Estimates, from a fitted model

compound | ML-estimated dielectric constant
Ge2Rh2Pb2O9, 17.7
KSr2Br5, 7.1
Ba3S8V2 (R-3m, rhombohedral), 14.8
Na6Ga4O9, 7.8
Pr2Rb2Ti3O10, 57
Ba0.06Sr0.94N2O6, 5.5
Na2Ce2TiSiMo2O12, 18.9
Ca0.6La0.4MnO3, 29.3
Ba2FeO3 (Immm), 17.3
NdTaS4, 22.3
Sr3NdRhO6, 14.0
CsO4SiY, 9.9
Co4P2O11, 10.3
Zn2Si (Fm-3m, cubic), 20.2
Hf0.25Mo0.2O2Sn0.25Ti0.25Zr0.05, 34.6
BiCu2O5, 15.8